Estimated by a model fitted to DFT

crystal & symmetry & system & method & remark & result \\
\hline
rutile TiO2 & P42/mnm & Sn in place of one Ti atom beside Mg substituting for Ti & estimated HSE06 & - & association energy for Mg_Ti(0) + Sn_Ti(0) → Mg_Ti–Sn_Ti(0) 0.07 eV \\
hexagonal La2O3 & - & F on O's site next to interstitial Be & ML-HSE06 & shallow levels aren't counted & E(+1/-1) − E_VBM 4.87 eV \\
crystalline InGaZnO4, with Ga and Zn ordered in rows & - & interstitial Zn atom and a single Ga atom replacing Zn side by side & ML-predicted HSE06 & - & energy gain upon Ga_Zn(+1) + Zn_i(0) → Ga_Zn–Zn_i(+1) 0.29 eV \\
germanium & - & Ge vacancy beside a Bi atom occupying a Ge site & estimated HSE06 & - & fixed-charge binding energy (q = -3) 1.75 eV \\